Rb₂Tl₄Se₂S (C2/m, no. 12) | ML-r2SCAN+rVV10 | valence-band hole effective mass 0.63 m_0
LiSc2Te4 (R-3m) | ML-r2SCAN+rVV10 | shear modulus 12.2 GPa
amorphous Al₀.₇₂Sr₀.₁₄Si₀.₁₄O₀.₆₆N₀.₅₆ | ML-r2SCAN+rVV10 (remark: a learned potential made the glass) | Young's modulus E 154 GPa
Hg0.6875Zn0.3125Te/Zn0.3125Cd0.6875Se0.125Te0.875 on CdSe0.125Te0.875(001) | ML-HSE06 + SOC (remark: this method failed a lab check) | conduction band offset Ec(second layer) − Ec(first layer) 0.68 eV
alumina with a HfNb overlayer, interfacial oxygen 2 nm⁻² | ML-r2SCAN (remark: a learned potential made the glass) | unrelaxed work of adhesion 3.19 J/m²
ordered Sc₀.₄Ga₀.₆N (R3m, no. 160), point defect Mo_Sc | ML-HSE06 (remark: further charges may be stable) | (1+/0) defect level above the top of the valence band 1.99 eV
vanadium phosphide (101̄0)/zinc fluoride (100) interface | ML-r2SCAN+rVV10 (remark: this method failed a lab check) | ideal work of separation (W_sep) 0.95 J/m²
amorphous Si70C19Ca11 oxynitride with 38% N | ML-r2SCAN+rVV10 (remark: a learned potential made the glass) | volumetric mass density 2.74 g/cm³
LaRhIrSb2 (P4/nmm), neutral La vacancy, La-rich | ML-r2SCAN | defect formation energy 4.45 eV
Tl2Te2O5 (P21/c), N on O's site | ML-r2SCAN+rVV10 with HSE06 band edges (remark: further charges may be stable) | (0/1-) defect level above the top of the valence band 1.02 eV
largely disordered Cr3Ir on amorphous ZrO2 with 2 O/nm² between them | ML-r2SCAN (remark: a learned potential made the glass; this method failed a lab check) | EWF 4.26 eV
K₂CaP₂O₇ (C2/c, no. 15) | ML-r2SCAN | static relative permittivity 7.2
CrMnAl₂₄ (C2/m, no. 12) | ML-r2SCAN | plasma frequency ωp 3.87 eV
Sr₄Y₂Pb₃O₂ (I4/mmm, no. 139) | ML-r2SCAN+rVV10 | plasma frequency ωp 1.81 eV
amorphous La40Hf25Mg20Zr15 oxide | ML-r2SCAN with HSE06's shift (remark: a learned potential made the glass; this method failed a lab check) | predicted E_Tauc 5.37 eV
RhSn/silicon (110) interface, with C segregation | ML-r2SCAN with HSE06 band edges (remark: this method failed a lab check) | electron Schottky barrier 0.64 eV
Zr₂NiCo₃ (P6₃/mmc, no. 194) | ML-r2SCAN | bulk modulus B 161 GPa
La₂OC (R3̄m, no. 166), (011̄2) face | ML-r2SCAN | E_vac − EF 2.13 eV
C21H28N2O6 (P1) | ML-HSE06 | predicted bandgap energy 4.21 eV
SrSi₆N₈ (100)/zirconium molybdate (001) | ML-r2SCAN+rVV10 with HSE06 band edges | valence band offset Ev(film) − Ev(substrate) 1.99 eV
Rb₁₄Na₂Mn₈Ni₇F₄₆ (P2₁/c, no. 14) | ML-r2SCAN+U | enthalpy of formation -2.87 eV atom⁻¹
Ba₂MgPd (R3m, no. 160), (0001) face | ML-r2SCAN+rVV10 | surface energy 0.27 J/m²
In0.375Ga0.625P/Al0.1875Ga0.8125As on InP(001) | ML-HSE06 + SOC (remark: this method failed a lab check) | valence band offset Ev(first layer) − Ev(second layer) -0.25 eV
AgTi₂Te₄ (Fd3̄m, no. 227) | ML-r2SCAN | enthalpy of formation -0.66 eV atom⁻¹